Be5 Ni2 [P6/mmm]
functional: ML-r²SCAN
shear modulus: 111 GPa